Task: estimate the ML-DFT (r2SCAN) result for Pb3V2O8 [C2].
Answer: lattice vibrational free energy at 600 K -103 meV/atom

Task: estimate the ML-r2SCAN+U result for orthorhombic Y2CrSbO7 [Imma, #74].
Answer: lattice vibrational free energy at 600 K -37 meV/atom

Q: What does ML-DFT (r2SCAN) give for monoclinic Pb2Ag(GaO3)2 [C2/m, #12]?
A: The lattice vibrational free energy at 600 K is -99 meV/atom.

Task: estimate the ML-r2SCAN+U result for AcCoSeO6 [P312].
Answer: lattice vibrational free energy at 600 K -26 meV/atom

Task: estimate the ML-DFT (r2SCAN) result for orthorhombic Ba3SrRuOF16 [Pbcm, #57].
Answer: lattice vibrational free energy at 600 K -113 meV/atom

Q: What does ML-r2SCAN+U give for rhombohedral Sr2NiRhO6 (strontium nickel rhodium oxide) [R-3, #148]?
A: The lattice vibrational free energy at 600 K is -76 meV/atom.

Q: What does ML-DFT (r2SCAN) give for cubic La2Bi2Te2Rh3 [F-43m, #216]?
A: The lattice vibrational free energy at 600 K is -232 meV/atom.

Q: What does ML-DFT (r2SCAN) give for orthorhombic Nd2IrS5 (neodymium iridium sulfide) [Pbam, #55]?
A: The lattice vibrational free energy at 600 K is -133 meV/atom.

Task: estimate the ML-r2SCAN+U result for Sn2MnO3 [Cc].
Answer: lattice vibrational free energy at 600 K -113 meV/atom

Q: What does ML-DFT (r2SCAN) give for cubic V3Pd intermetallic [Pm-3n, #223]?
A: The lattice vibrational free energy at 600 K is -123 meV/atom.

Q: What does ML-DFT (r2SCAN) give for hexagonal MoPdN2 (molybdenum palladium nitride) [P63/mmc, #194]?
A: The lattice vibrational free energy at 600 K is -32 meV/atom.

Q: What does ML-r2SCAN+rVV10 give for tetragonal Na4OBr2 [I4/mmm, #139]?
A: The lattice vibrational free energy at 600 K is -171 meV/atom.

Task: estimate the ML-r2SCAN+rVV10 result for monoclinic Cu2HgSnTe3S [Cm, #8].
Answer: lattice vibrational free energy at 600 K -217 meV/atom

Q: What does ML-DFT (r2SCAN) give for monoclinic K3La(PO4)2 [P21/m, #11]?
A: The lattice vibrational free energy at 600 K is -53 meV/atom.

Q: What does ML-DFT (r2SCAN) give for orthorhombic Ho2TiO5 (holmium titanium oxide) [Pnma, #62]?
A: The lattice vibrational free energy at 600 K is -51 meV/atom.

Task: estimate the ML-DFT (r2SCAN) result for hexagonal BaInReO6 (barium indium rhenium oxide) [P-6c2, #188].
Answer: lattice vibrational free energy at 600 K -72 meV/atom